Estimates from a network trained on simulations for materials that may not exist (not simulated directly)

ML-r2SCAN run on Ca3SnO4 in Pmc21 finished: shear modulus = 43.3 GPa
ML-r2SCAN run on NbZnLiO4 in P4_322 finished: optical permittivity ε_opt = 4.21
ML-r2SCAN with hybrid band edges run on amorphous Ta0.7Ho0.3O2.2 on AlGaAs2 (remark: a learned potential made the glass; this method failed a lab check; 4f levels left out) finished: electron injection barrier = 0.68 eV
ML-HSE06 run on CaCoOS in P41 finished: optical permittivity ε_opt = 4.74
ML-r2SCAN run on Ag3Rb2FrAs2 in R-3m, Fr/Ag site exchange, charge: 0 finished: formation energy of a close antisite pair = 2.15 eV
ML-r2SCAN+rVV10 with HSE06 band edges run on ML GeS supported on Pt3Sn(111) (remark: this method failed a lab check) finished: φ_Bn = 1.18 eV
ML-DD-RSH-CAM run on half-Heusler PtTmSb, substitutional C impurity at the Sb site (C_Sb) (remark: further charges may be stable; 4f levels left out) finished: transition level ε(0/+) measured from the VBM = 0.01 eV
ML-r2SCAN run on amorphous 75SiO2-17.5Al2O3-7.5Y2O3 (mol%) (remark: a learned potential made the glass) finished: static dielectric constant ε_0 = 6.14
ML-r2SCAN+rVV10 with HSE06 band edges run on P2/c InNbO4(110) on top of F-43m GaAs(110) finished: VBO (film relative to the substrate) = -3.30 eV
ML-PBEsol run on Zr3N4 in P2_1/m finished: formation energy = -1.69 eV/atom
ML-r2SCAN run on ScAg7F12(11-20) slab in R-3 finished: work function = 6.46 eV
ML-r2SCAN run on Zr in P63/mmc, dilute Y solute finished: enthalpy of solution from the pure element = 0.35 eV
ML-r2SCAN with HSE06 band edges run on Y2O3 in Ia-3, Ca on Y's site, in the growth that favours it most (remark: further charges may be stable) finished: midgap formation energy = -0.11 eV
ML-r2SCAN run on amorphous 74TeO2-26GeO2 (mol%) (remark: a learned potential made the glass) finished: static dielectric constant ε_0 = 17.3
ML-r2SCAN run on Cr3FeTe6 in P-31c finished: plasma frequency ω_p = 1.78 eV
ML-r2SCAN+rVV10 run on CsPoS3 in P-1 finished: CBM effective mass = 0.54 m_e
ML-HSE06 run on Ba3MgRu4O14 in R3m finished: estimated band gap = 1.72 eV
ML-r2SCAN run on Al5TiO9 in P-1 finished: hole effective mass = 24.6 m_e
ML-r2SCAN run on FePO4 in C2/m finished: static ε_r = 10.4
ML-r2SCAN with HSE06 band edges run on GaAl3N4 in Pmn21, C on N's site (remark: further charges may be stable) finished: acceptor ionization energy (-/0) = 1.69 eV
ML-r2SCAN+rVV10 with HSE06 band edges run on Ir(111) on LiF(110) (rock salt structure) finished: φ_Bn = 6.54 eV
ML-r2SCAN with HSE06 band edges run on LaGe on diamond(001) (remark: this method failed a lab check) finished: φ_Bn = 4.24 eV
ML-r2SCAN run on Ag5Y12Ca3N15(010) slab in P2 finished: surface energy σ = 1.02 J m⁻²
ML-r2SCAN+rVV10 run on ML ZrS3 supported on Nb(110) finished: unrelaxed separation energy per unit area = 5.96 J m⁻²
ML-r2SCAN+rVV10 run on film of Fd-3m SrPd2(111) on Cmcm Ca3VN3(100) (remark: this method failed a lab check) finished: separation work = 1.40 J m⁻²
ML-r2SCAN run on NbCrYCaO6 in Pc finished: hole effective mass = 6.8 m_e
ML-r2SCAN+rVV10 with HSE06 band edges run on Ag2Al2TeSe3 in C2, Be on Al's site, in the growth that favours it most (remark: further charges may be stable) finished: midgap formation energy = 0.43 eV
ML-r2SCAN run on CaCu in Cmcm (remark: without LO-TO splitting) finished: ω_max(Γ) = 199 cm⁻¹
ML-r2SCAN run on Ti4Ge2Os5Ru5 in C2/m finished: estimated band gap = 0.00 eV
ML-r2SCAN run on Mg5BaSb4 in P-3m1 finished: formation energy = -0.72 eV/atom
ML-r2SCAN+rVV10 with HSE06 band edges run on I4/mcm W5Si3(100) on Pnma SrSnO3(001) (remark: this method failed a lab check) finished: φ_Bn = 0.08 eV
ML-r2SCAN+rVV10 with HSE06 band edges run on Pnma TiSi(210) on I4/mmm Ba4As2O(001) (remark: this method failed a lab check) finished: φ_Bn = 0.23 eV